Estimates, from a fitted model

# ML-estimated volume per atom [Å³]; ML-estimated thermal conductivity κ [W m⁻¹ K⁻¹]; ML-estimated formation enthalpy per atom [eV/atom]; ML-estimated highest zone-centre phonon frequency [cm⁻¹]; ML-estimated Debye temperature [kelvin]
V0.9Co0.1P: 13.33 6.1 -0.83 449 591
Ba3Ag7SN3O3: 18.09 0.77 -0.69 687 205
CsH4C2SO3F: 13.68 1.2 -1.01 2910 206
La5Ru3Sn2: 26.4 2.7 -0.57 193 185
trigonal Ge0.98Si0.02O2 (space group P3121, trigonal): 13.32 9 -1.94 987 361
Cs4Ga9S9: 27.7 1.3 -1.09 388 200
Ti3P: 15.32 5.0 -0.89 421 413
Cl6Hg3O2Zr: 24.0 0.41 -1.38 677 144
AgCu2Tb: 17.38 34 -0.22 195 230
GaTlF4: 14.76 1.3 -2.57 563 251
Zn0.58Pb0.42CrCoO4: 11.47 2.0 -1.75 775 414
Fe3Bi8O8 (space group C2/c): 19.06 2.8 -0.96 501 183
RuNa0.2O2.8: 11.32 5.1 -1.06 790 454
Rh19Ge12: 14.11 6.7 -0.53 289 326
W2LaNaO6: 12.44 4.9 -2.54 788 406
H13Mo2N3O8: 9.70 1.6 -0.98 2968 320
Ga3SiNi3: 13.26 30 -0.44 367 375
AgCo2AlO5: 10.02 5.7 -1.72 733 469
Al2SeO2: 14.71 7.9 -2.66 739 507
Mo5Ti2: 15.81 72 -0.13 319 433
praseodymium niobate: 13.57 2.8 -3.39 808 391
Na12As2Se2F21: 14.18 1.1 -2.60 631 319
Cu3Ag2Si4O12: 11.88 2.8 -2.03 1057 397
Pt2GdSi: 17.75 12 -1.14 307 254
SrH12C6O12S2: 10.41 1.9 -0.98 2928 306
BrIF10: 15.58 0.75 -1.16 714 181
Cr3Cs3O12Tb: 19.11 1.4 -2.28 968 231
SnBa3H6I3NO: 23.6 0.80 -1.20 2035 160
Tm2Fe2Pb: 20.5 5.0 -0.33 240 226
cubic Co3Cr4PrO12 (space group Im-3, cubic): 9.92 4.8 -2.17 699 600
AgYS2O8: 12.87 1.6 -2.02 1220 354
ZrAs2H18Cu6Br2: 11.56 1.5 -0.11 2077 252